Approximate values from a learned model for materials that may not exist

ML-r2SCAN+rVV10 gives amorphous Ti52C48 oxynitride with 11% N (remark: a learned potential made the glass) a dens. of 3.5 g/cm3.
ML-r²SCAN gives ScPd2Ge3 (I4/mmm) an incompressibility of 117 GPa.
ML-r2SCAN and r2SCAN+rVV10 predicts that Ca2Zn2In6HgSe20 (C2) has a high-frequency dielectric constant of 7.4.
ML-r2SCAN+rVV10 gives orthorhombic BaSe$_4$W (No. 62) an estimated energy band gap of 1.2 eV.
ML-r2SCAN with HSE06 band edges predicts that substitutional N on the O site in monoclinic LaO$_4$Ta (No. 14) (remark: further charges may be stable) has an ε(+1/0) − E$_v$ of 1.9 eV.
ML-r2SCAN+rVV10 predicts that amorphous tantalum silicon zirconium oxide (Ta$_{0.64}$Si$_{0.22}$Zr$_{0.14}$O$_{2.32}$) (remark: a learned potential made the glass) has a dens. of 6.1 g/cm3.
ML-r²SCAN predicts that the (101) facet of tetragonal C$_4$V$_4$Zr (No. 87) has an electron work function of 3.1 eV.
ML-r²SCAN predicts that the Ni–V antisite pair in Heusler GaNi$_2$V (charge: 0) has a site-exchange energy for two neighboring atoms of 0.3 eV.
ML-r²SCAN gives monoclinic AuIrLa$_2$ (No. 11) an incompressibility of 76 GPa.
ML-r²SCAN gives rhombohedral In$_3$Mg$_2$Ni$_6$Ta$_9$ (No. 160) an α$_V$/3 at room temperature of 8 10⁻⁶/K.
ML-r2SCAN with HSE06's shift gives amorphous bismuth tantalum titanium oxide (Bi$_{0.47}$Ta$_{0.46}$Ti$_{0.07}$O$_{1.995}$) (remark: a learned potential made the glass; this method failed a lab check) an estimated band gap energy by the Tauc method of 4.0 eV.
ML-r2SCAN with HSE06 band edges gives a niobium monoboride contact on zinc oxide (0001) (remark: this method failed a lab check) an electron Schottky barrier of -0.5 eV.
ML-r²SCAN predicts that monoclinic P$_8$Rh$_8$Sn$_3$Zn (No. 12) has an electrical resistivity at 300 K of 72 micro-ohm cm.
ML-r2SCAN+U gives cubic CoO$_3$Y (No. 221) a high-frequency dielectric constant of 7.0.
ML-r2SCAN with HSE06's shift predicts that a-Se-Si-As (17 at.% Si and 15 at.% As, balance Se) (remark: a learned potential made the glass; this method failed a lab check) has an estimated band gap energy by the Tauc method of 1.9 eV.
ML-r²SCAN gives the a-SiO$_2$/a-HfO$_2$ interface with Ga–Na oxide interlayer (cation ratio 75:25) (remark: a learned potential made the glass; this method failed a lab check; the HfO2 is largely crystalline) a V$_t$ shift of -0.48 V.
ML-r2SCAN+rVV10 gives the hafnium oxide (101) (tetragonal zirconia type)–Cu$_3$Au(111) interface (remark: this method failed a lab check) a work of interfacial separation per unit area of 0.9 J m⁻².
ML-r²SCAN predicts that orthorhombic K$_2$NpO$_5$Rb (No. 71) (remark: without LO-TO splitting) has an ω$_{max}$(Γ) of 746 cm-1.
ML-r²SCAN predicts that Co alloyed with Si (T = 600 K) has a GB segregation free energy of -0.3 eV.
ML-RPBE gives PbSm2Te4(001) surface (P2/m) a ΔE_O (RPBE) of 1.0 eV.
ML-HSE06 gives the (001) surface of Zn2P2S6 (C2/m) (from the bulk band edges) an E$_{vac}$ − E$_{VBM}$ of 6.7 eV.
ML-r2SCAN+rVV10 predicts that Ba2Ta4MoWO18 (P-421m) has an elastic shear modulus of 58 GPa.
ML-HSE06 + SOC gives the Ga$_{0.5}$Al$_{0.5}$As/Hg$_{0.6875}$Cd$_{0.3125}$S$_{0.6875}$Te$_{0.3125}$ heterojunction (substrate: GaAs(001)) (remark: this method failed a lab check) a VBM of Al$_{0.5}$Ga$_{0.5}$As relative to Hg$_{0.6875}$Cd$_{0.3125}$S$_{0.6875}$Te$_{0.3125}$ of -0.3 eV.
ML-HSE06 gives trigonal ordered K$_2$Se$_{1.5}$S$_{1.5}$ (No. 156) an estimated energy band gap of 1.9 eV.